# Values estimated by a neural network for known or invented materials (not simulated directly)

* As10Ba6Cu18Nb12Sn3 [Pmm2]: ML-r2SCAN imaginary part of the interband dielectric function at 0.5 eV 29.8
* LiNi2Pd [Fm-3m]: ML-r2SCAN imaginary part of the interband dielectric function at 0.5 eV 61
* Al17Ba2 [R-3m]: ML-r2SCAN imaginary part of the interband dielectric function at 0.5 eV 209
* Au6Li2Ti [C2/m]: ML-r2SCAN imaginary part of the interband dielectric function at 0.5 eV 59
* CaGa2Pd2 [P4/nmm]: ML-r2SCAN imaginary part of the interband dielectric function at 0.5 eV 99
* Ca2MgRu2 [Immm]: ML-r2SCAN imaginary part of the interband dielectric function at 0.5 eV 14.0
* AcGa2Mg2Pd2 [R-3m]: ML-r2SCAN imaginary part of the interband dielectric function at 0.5 eV 73
* Ni2RbSbU2 [Cmc21]: ML-r2SCAN imaginary part of the interband dielectric function at 0.5 eV 30.7
* RuSb2Zr [P4/nmm]: ML-r2SCAN imaginary part of the interband dielectric function at 0.5 eV 64
* Sc5Ti4Al [P4/mmm]: ML-r2SCAN imaginary part of the interband dielectric function at 0.5 eV 54
* Sn9In2Sb [P4/mmm]: ML-r2SCAN imaginary part of the interband dielectric function at 0.5 eV 160
* Pr2Ir3Ge5 [I41/acd]: ML-r2SCAN imaginary part of the interband dielectric function at 0.5 eV 51
* Ag3OSr2 [Fmmm]: ML-r2SCAN imaginary part of the interband dielectric function at 0.5 eV 15.4
* ZrFeTi6 [P4/mmm]: ML-r2SCAN imaginary part of the interband dielectric function at 0.5 eV 81
* AuLaWY [Amm2]: ML-r2SCAN imaginary part of the interband dielectric function at 0.5 eV 63
* Ba2P3Rh4Ti [P-4m2]: ML-r2SCAN imaginary part of the interband dielectric function at 0.5 eV 37.4
* AlCaTi2 [P-1]: ML-r2SCAN imaginary part of the interband dielectric function at 0.5 eV 48
* Hf2Rh [P63/mcm]: ML-r2SCAN imaginary part of the interband dielectric function at 0.5 eV 59
* EuSn(PO4)2 [C2/m]: ML-r2SCAN imaginary part of the interband dielectric function at 0.5 eV 1.01
* AlAuCo [Ama2]: ML-r2SCAN imaginary part of the interband dielectric function at 0.5 eV 50
* N4SrZr3 [I4/mmm]: ML-r2SCAN imaginary part of the interband dielectric function at 0.5 eV 18.8
* Ca2NiZn2 [Ibam]: ML-r2SCAN imaginary part of the interband dielectric function at 0.5 eV 86
* Ag4Ba3Pd4 [Immm]: ML-r2SCAN imaginary part of the interband dielectric function at 0.5 eV 28.6
* HfRh4Zn2Zr [P4/mmm]: ML-r2SCAN imaginary part of the interband dielectric function at 0.5 eV 48